Learned estimates of DFT results for materials that may not exist

IrNi<sub>4</sub>V (C2/m) was studied in ML-DFT-r2SCAN, where its DOS spin polarization at E<sub>F</sub> equals -20 %.
TbSbTe<sub>3</sub> (C2/c) was studied in ML-r2SCAN+rVV10, where its average volume per atom equals 34.2 Å³ per atom.
Within ML-r2SCAN+U, Al<sub>4</sub>CoCa<sub>3</sub>O<sub>10</sub> (Pca2<sub>1</sub>) is found to have a modulus of elasticity of 141 GPa.
CdHBr<sub>3</sub>OF<sub>7</sub> (P-1) (T/K = 300) was studied in ML-r2SCAN+rVV10, where its wave-like tunneling share of κ<sub>L</sub> in percent equals 25.5.
Zr4H8SeS3O24 (Pnma) was studied in ML-DFT-r2SCAN, where its hole DOS mass m<sub>dh</sub> equals 9.4 mₑ.
Sn<sub>5</sub>Zr<sub>3</sub>Rb<sub>2</sub>SO<sub>20</sub> (Pnma) was studied in ML-DFT-r2SCAN, where its vibrational contribution to the free energy at 50 K equals 69.7 meV/atom.
Zn<sub>2</sub>SiC<sub>3</sub>O<sub>10</sub> (Fdd2) was studied in ML-DFT-r2SCAN, where its valence-band Fröhlich constant equals 11.3.
Within ML-r2SCAN+rVV10 shifted to the HSE06 gap, C10H9P3 (P-1) is found to have an absorption threshold for vertical transitions at α = 1 μm⁻¹ of 3.58 eV.
Ga<sub>4</sub>Au<sub>2</sub>Ca<sub>3</sub> (C2/m) was studied in ML-DFT-r2SCAN, where its reflectance at 633 nm equals 61.8 %.
Au<sub>3</sub>PdCo<sub>2</sub>Zr<sub>3</sub> (P-62m) was studied in ML-DFT-r2SCAN, where its logarithmic volume derivative of the magnetic moment equals 2.50.
Within ML-DFT-r2SCAN, Ti3Co2In3 (P-62m) is found to have a product of bulk resistivity and mean free path (ρ<sub>0λ</sub>) along the optimal axis of 15.3 ×10⁻¹⁶ Ω m².
Ba4Pt3Ge (Pmm2) was studied in ML-DFT-r2SCAN, where its minimum unscreened plasma energy over polarizations equals 1.03 eV.